Machine-learning estimates for known or invented materials (not simulated directly).

formula & space group & system & method & remark & result \\
\hline
tetragonal SrZrV$_{2}$O$_{8}$ & I$\bar{4}$m2 & tellurium substituting for zirconium (Te$_{\mathrm{Zr}}$), at the allowed chemical potentials that minimize its formation energy & ML-r2SCAN with HSE06 band edges & further charges may be stable & formation energy with the Fermi level at midgap 1.04 eV \\
monoclinic PbB$_{2}$Se$_{4}$ & P2$_{1}$/c & missing selenium atom (VSe), at the allowed chemical potentials that minimize its formation energy & ML-r2SCAN+rVV10 with HSE06 band edges & further charges may be stable & formation energy with the Fermi level at midgap 1.99 eV \\
orthorhombic SrCaZnP$_{2}$ & Cmc2$_{1}$ & lanthanum substituting for calcium (LaCa), at the allowed chemical potentials that minimize its formation energy & ML-r2SCAN with HSE06 band edges & further charges may be stable & formation energy with the Fermi level at midgap 0.23 eV \\
ScAl3N4 & Cm & interstitial Hf & an ML model of the study of a defect (r2SCAN, against HSE06's band edges) & further charges may be stable & mid-gap defect formation energy in the most favourable chemical-potential limit 3.80 eV \\
monoclinic Sr$_{3}$Ga$_{2}$P$_{4}$ & C2/c & lithium substituting for strontium (LiSr), at the allowed chemical potentials that minimize its formation energy & ML-r2SCAN with HSE06 band edges & further charges may be stable & formation energy with the Fermi level at midgap 0.47 eV \\
monoclinic ZnSb$_{2}$O$_{4}$ (zinc antimonite) & P2$_{1}$/c & nitrogen substituting for oxygen (NO), at the allowed chemical potentials that minimize its formation energy & ML-r2SCAN+rVV10 with HSE06 band edges & further charges may be stable & formation energy with the Fermi level at midgap 2.36 eV \\
orthorhombic CsAlGeO$_{4}$ & Pna2$_{1}$ & fluorine substituting for oxygen (FO), at the allowed chemical potentials that minimize its formation energy & ML-r2SCAN with HSE06 band edges & further charges may be stable & formation energy with the Fermi level at midgap 0.56 eV \\
Sc6WO12 & R-3 & F on O's site, in the growth that favours it most & ML-r2SCAN with HSE06 band edges & further charges may be stable & formation energy with the Fermi level at midgap -0.67 eV \\
Te & P3121 & interstitial H & an ML model of the study of a defect (r2SCAN+rVV10, against HSE06's band edges) & further charges may be stable & mid-gap defect formation energy in the most favourable chemical-potential limit 1.69 eV \\
TiSi2-type RuAl$_{2}$ & - & magnesium substituting for aluminum (MgAl), at the allowed chemical potentials that minimize its formation energy & ML-r2SCAN with HSE06 band edges & further charges may be stable & formation energy with the Fermi level at midgap 0.09 eV \\
CaSn2O5 & P-1 & interstitial O, in the growth that favours it most & ML-r2SCAN with HSE06 band edges & further charges may be stable & formation energy with the Fermi level at midgap 2.54 eV \\
orthorhombic K$_{2}$CdAu$_{4}$S$_{4}$ & Ibam & sulfur-on-cadmium antisite defect (SCd), at the allowed chemical potentials that minimize its formation energy & ML-r2SCAN+rVV10 with HSE06 band edges & further charges may be stable & formation energy with the Fermi level at midgap 1.40 eV \\